These calculated values have been blurred a little, so none is exact.

The interfacial segregation energy relative to bulk Si0.75Ge0.25 that approximate r2SCAN meta-GGA assigns to Si0.75Ge0.25 on (110) Si with In substitution for either Ge or Si at the interface (sheet concentration of 0.6×10¹⁴ atoms/cm²) (remark: the alloy is an ordered stand-in) is about -0.06 eV.
Next is a N–Mg defect pair (N_O–Mg_Cu) in Cu2O (Pn-3m) (remark: Mg_Cu–N_O(0) has rearranged away from the named sites), where approximate HSE06 hybrid DFT puts the binding energy of the complex (neutral pair from neutral constituents, energy released on pairing) at about 1.97 eV.
For a TiTe2 contact to single-layer GaTe, approximate r2SCAN+rVV10 gives the energy per unit area to separate the interface into unrelaxed slabs as about 0.0 J/m².
The short answer is that the approximate r2SCAN (VASP, relaxed) segregation energy relative to the bulk for an atom of aluminum inserted among 1 Ti, 2 Ge and 1 Si neighbours in a void of the amorphous Ti0.50(Si,Ge)0.50 contact film on Si0.5Ge0.5 (sample no. 11, site no. 1) is about 0.06 eV.
According to approximate HSE06 hybrid DFT, the binding energy of the complex (neutral pair from neutral constituents, energy released on pairing) for F on O's site next to Y on Hf's site in HfO2 (Pca21) equals 5.8 eV.
When La hopping between interstitial positions in θ-Al2O3 (C2/m, charge state +3) is treated with approximate HSE06 hybrid DFT, the migration barrier along [0 1 0] is about 1.5 eV.
Note that the approximate r2SCAN meta-GGA band offset shift (Ge − Si) for an interfacial Pb_Ge or Pb_Si defect in the Ge/Si(111) heterostructure (sheet concentration of 1.95×10¹⁴ atoms/cm²) is about -0.02 eV.
In the case of the junction between the Al0.5Ga0.5As layer and the underlying (001)-oriented GaAs, the CBM of Al0.5Ga0.5As relative to GaAs from approximate HSE06 hybrid DFT is about 0.08 eV.
In the approximate HSE06 hybrid DFT description of Sn migration by the interstitial mechanism in LiTaO3 (R3c, rhombohedral, charge +2), the migration barrier in all three dimensions is about 3.65 eV.
Within approximate r2SCAN meta-GGA, the ΔG_seg at grain boundaries for O in the Cu matrix (T = 600 K) comes to -0.82 eV.
In approximate r2SCAN with HSE06 band edges, the hole Schottky barrier associated with Zr6FeAl2/BeTe(110) (remark: this method failed its lab check) is 1.0 eV.
For reference, the approximate r2SCAN (VASP, relaxed) segregation energy relative to the bulk for Ga for Si in plane 3 (site 1, with 4 Si as neighbours) at a contact of amorphous Ti0.50Si0.50 on Si, sample 22 is -0.2 eV.
